Rough figures, taken from calculations and perturbed at random

approximate HSE06 run on 4H-silicon carbide, C–N complex (C(Si)–N(C)) finished: binding energy (positive if they attract) (Fermi level at the conduction band's bottom) = 1.42 eV
approximate r²SCAN run on AlN (P63mc), Br migration by the interstitial mechanism, wurtzite, charge -1 (remark: r2SCAN's barrier changed by +0.30 eV from the smaller supercell to the larger, so it may not be converged in the cell's size) finished: migration barrier (within the (0 0 1) plane) = 1.12 eV
approximate HSE06 run on wurtzite gallium nitride (P6₃mc, hexagonal), In–H complex (In(Ga)–Hᵢ) finished: transition level above valence band (+1/-1) = 2.78 eV
approximate HSE06 run on m-zirconia, La–Ta complex (La(Zr)–Ta(Zr)) (remark: the host may rearrange around La_Zr–Ta_Zr(+2)) finished: transition level above valence band (+2/+1) = 0 eV